# ML estimates for known or invented materials (not simulated directly)

| Compound | Method | Remark | Work of separation W_sep [J/m2] |
|---|---|---|---|
| hexagonal LaSeF(0001)/trigonal SrZn2As2(0001) interface | ML-r2SCAN+rVV10 | this method failed a lab check | 0.71 |
| scheelite-type HfGeO4(112)/cubic InP(110) interface | ML-r2SCAN+rVV10 | this method failed a lab check | 1.09 |